Approximate values from a learned model for possibly hypothetical materials (not calculations)

rhombohedral PdCoO₂(0001) on cubic NaBr(100)
functional: ML-r2SCAN+rVV10 with HSE06 band edges
remark: this method failed a lab check
Schottky barrier height for electrons: 0.84 eV

face-centered cubic Au(111) on trigonal Pd₃P₂S₈(0001)
functional: ML-r2SCAN+rVV10 with HSE06 band edges
remark: this method failed a lab check
Schottky barrier height for electrons: 0.47 eV

P21/c Pd7Se2(001) on Pnma MoO3(100)
functional: ML-r2SCAN+rVV10 with HSE06 band edges
remark: this method failed a lab check
Schottky barrier height for electrons: 0.26 eV

α-Th(111) on tetragonal RuIn₃(100)
functional: ML-r2SCAN+rVV10 with HSE06 band edges
remark: this method failed a lab check
Schottky barrier height for electrons: 0.23 eV

orthorhombic YGe(001) on cubic ZnSe(110)
functional: ML-r2SCAN+rVV10 with HSE06 band edges
remark: this method failed a lab check
Schottky barrier height for electrons: 0.70 eV

cubic Cu₃Au(100) on trigonal Rb₂PtC₂(11-20)
functional: ML-r2SCAN+rVV10 with HSE06 band edges
remark: this method failed a lab check
Schottky barrier height for electrons: 0.62 eV

tetragonal YB₄(100) on trigonal La₂O₃(0001)
functional: ML-r2SCAN+rVV10 with HSE06 band edges
remark: this method failed a lab check
Schottky barrier height for electrons: 1.74 eV

hexagonal Ti₂InN(0001) on SiO₂(101) (P4₁2₁2)
functional: ML-r2SCAN+rVV10 with HSE06 band edges
remark: this method failed a lab check
Schottky barrier height for electrons: 2.33 eV

cubic TiN(100) on defect chalcopyrite ZnIn₂Te₄(100)
functional: ML-r2SCAN+rVV10 with HSE06 band edges
remark: this method failed a lab check
Schottky barrier height for electrons: 0.76 eV

L12 TmIn₃(100) on tetragonal Ba₂SnO₄(001), coincidence cell 2
functional: ML-r2SCAN+rVV10 with HSE06 band edges
remark: this method failed a lab check; 4f levels left out
Schottky barrier height for electrons: 0.31 eV

cubic TiN(100) on tetragonal MnF₂(101)
functional: ML-r2SCAN+rVV10 with HSE06 band edges
remark: this method failed a lab check
Schottky barrier height for electrons: 1.53 eV

P-3m1 Sc2C(01-11) on Fm-3m SrO(100)
functional: ML-r2SCAN+rVV10 with HSE06 band edges
remark: this method failed a lab check
Schottky barrier height for electrons: 0.42 eV

hexagonal LiPd(0001) on cubic ZnSe(111)A
functional: ML-r2SCAN+rVV10 with HSE06 band edges
remark: this method failed a lab check
Schottky barrier height for electrons: 0.69 eV

tetragonal NbP(001) on cubic CoCr₂O₄(110), coincidence cell 2
functional: ML-r2SCAN+rVV10 with HSE06 band edges
remark: this method failed a lab check
Schottky barrier height for electrons: 1.84 eV

α-Al(111) on monoclinic ZrSe₃(001)
functional: ML-r2SCAN+rVV10 with HSE06 band edges
remark: this method failed a lab check
Schottky barrier height for electrons: 0.26 eV

P-6m2 TaN(10-10) on Pca21 ZrO2(110), fit 2
functional: ML-r2SCAN+rVV10 with HSE06 band edges
remark: this method failed a lab check
Schottky barrier height for electrons: 2.07 eV

cubic Cu₃Au(100) on tetragonal MgF₂(110)
functional: ML-r2SCAN+rVV10 with HSE06 band edges
remark: this method failed a lab check
Schottky barrier height for electrons: 2.68 eV

MAX-phase Ti₂GaN(0001) on cubic Pr₂O₃(100)
functional: ML-r2SCAN+rVV10 with HSE06 band edges
remark: this method failed a lab check; 4f levels left out
Schottky barrier height for electrons: 1.34 eV

hexagonal MoC(10-10) on hexagonal LaSeF(10-14), coincidence cell 3
functional: ML-r2SCAN+rVV10 with HSE06 band edges
remark: this method failed a lab check
Schottky barrier height for electrons: 0.80 eV

cubic TiRu(110) on t-ZrO₂(001)
functional: ML-r2SCAN+rVV10 with HSE06 band edges
remark: this method failed a lab check
Schottky barrier height for electrons: 1.10 eV

face-centered cubic Au(111) on orthorhombic inverse perovskite Sr₃SiO(010)
functional: ML-r2SCAN+rVV10 with HSE06 band edges
remark: this method failed a lab check
Schottky barrier height for electrons: 0.89 eV

hcp Er(10-11) on wurtz-stannite Cu₂MgSiSe₄(010)
functional: ML-r2SCAN+rVV10 with HSE06 band edges
remark: this method failed a lab check; 4f levels left out
Schottky barrier height for electrons: 0.83 eV

hexagonal Nb₂GaC(0001) on orthorhombic RuGa₂(001)
functional: ML-r2SCAN+rVV10 with HSE06 band edges
remark: this method failed a lab check
Schottky barrier height for electrons: 0.78 eV

tetragonal Ni₃P(110) on monoclinic MgMoO₄(110)
functional: ML-r2SCAN+rVV10 with HSE06 band edges
remark: this method failed a lab check
Schottky barrier height for electrons: 1.32 eV